Machine-learning estimates, not calculations

F-43m AlSb(111)B on R-3c NaNO3(0001) by estimated r2SCAN+rVV10 → ideal work of separation 0.4 J m-2
P63/mcm Hf5Ge3(0001) on P63/mmc V2AlC(0001) by estimated r2SCAN+rVV10 → ideal work of separation 4.33 J m-2
film of Zr (0001) on baddeleyite-type HfO₂ (1̄11) by estimated r2SCAN+rVV10 (remark: this method failed a lab check: a work of adhesion's change between two substrates) → ideal work of separation 2.3 J m-2
AgLaOS (102) covered by Cu₆Sn₅ (100) by estimated r2SCAN+rVV10 (remark: this method failed a lab check: work of separation) → ideal work of separation 1.02 J m-2
ZrSe₂ (0001) covered by CuAl₂ (211) by estimated r2SCAN+rVV10 (remark: this method failed a lab check: work of separation) → ideal work of separation 0.73 J m-2
Hf₂Si (001) covered by TaAs (001) by estimated r2SCAN+rVV10 → ideal work of separation 5.19 J m-2
film of Ce (111) on TaB (111) by estimated r2SCAN+rVV10 (remark: this method has passed no lab check, and failed one on pairs that react) → ideal work of separation 3.6 J m-2
Sm (0001) covered by TmAu (110) by estimated r2SCAN+rVV10 → ideal work of separation 2.25 J m-2
Fm-3m Rh2P(100) on Pm-3m MgAg(100) by estimated r2SCAN+rVV10 → ideal work of separation 3.51 J m-2
I4/mmm WSi2(001) on Pm-3m PdCu3(100) by estimated r2SCAN+rVV10 → ideal work of separation 3.91 J m-2
PbS (111) covered by CuAl₂ (110) by estimated r2SCAN+rVV10 (remark: this method failed a lab check: work of separation) → ideal work of separation 0.9 J m-2
film of Al (111) on Al-terminated Ti₂AlN (0001) by estimated r2SCAN+rVV10 (remark: this method has passed no lab check, and failed one on pairs that react) → ideal work of separation 2.13 J m-2
Ca₃WO₆ (101̄) covered by Al (110) by estimated r2SCAN+rVV10 (remark: this method failed a lab check: work of separation) → ideal work of separation 1.62 J m-2
CoAl (110) covered by FePt (001) by estimated r2SCAN+rVV10 → ideal work of separation 4.55 J m-2
R-3m RbTmS2(10-14) on P3121 GaPO4(10-10) by estimated r2SCAN+rVV10 → ideal work of separation 0.59 J m-2
BP (111)B covered by AgScSe₂ (0001) by estimated r2SCAN+rVV10 → ideal work of separation 1.19 J m-2
CoO (100) covered by BaSnO₃ (100) by estimated r2SCAN+rVV10 → ideal work of separation 2.73 J m-2
Bi₂SiO₅ (100) covered by HfIr₃ (110) by estimated r2SCAN+rVV10 (remark: this method failed a lab check: work of separation) → ideal work of separation 3.44 J m-2
R-3m Bi(01-12) on Pm-3m ErMg(100) by estimated r2SCAN+rVV10 → ideal work of separation 2.08 J m-2
HoAs (100) covered by VH₂ (111) by estimated r2SCAN+rVV10 → ideal work of separation 1.29 J m-2
NiB (010) covered by Sr (101̄1) by estimated r2SCAN+rVV10 → ideal work of separation 1.93 J m-2
Pm-3m MgAg(111) on Fm-3m AgBr(100) by estimated r2SCAN+rVV10 (remark: this method failed a lab check: work of separation) → ideal work of separation 1.49 J m-2
film of W (110) on TiB (101) by estimated r2SCAN+rVV10 (remark: this method has passed no lab check, and failed one on pairs that react) → ideal work of separation 4.45 J m-2
TaRu (110) covered by V₂GaC (0001) by estimated r2SCAN+rVV10 → ideal work of separation 5.36 J m-2
InGaSb₂ (001) [zincblende (100)] covered by LaSF (001) by estimated r2SCAN+rVV10 → ideal work of separation 0.42 J m-2
Tm (101̄0) covered by Hf₃Si₂ (100) by estimated r2SCAN+rVV10 → ideal work of separation 3.01 J m-2
BaNb₄O₆ (001) covered by NdSe (100) by estimated r2SCAN+rVV10 → ideal work of separation 2.08 J m-2
Ba₃P₄ (010) covered by NbPd₃ (001) by estimated r2SCAN+rVV10 (remark: this method failed a lab check: work of separation) → ideal work of separation 2.04 J m-2
PtGe (001) covered by Tl (101̄1) by estimated r2SCAN+rVV10 → ideal work of separation 1.36 J m-2
ZnTe (100) covered by ScGe₂ (010) by estimated r2SCAN+rVV10 (remark: this method failed a lab check: work of separation) → ideal work of separation 1.2 J m-2
Pm-3m YbHg(111) on Fm-3m SrCl2(111) by estimated r2SCAN+rVV10 (remark: this method failed a lab check: work of separation) → ideal work of separation 0.42 J m-2
film of Tl (0001) on corundum-type Al₂O₃ (112̄0) by estimated r2SCAN+rVV10 (remark: this method failed a lab check: a work of adhesion's change between two substrates) → ideal work of separation 0.53 J m-2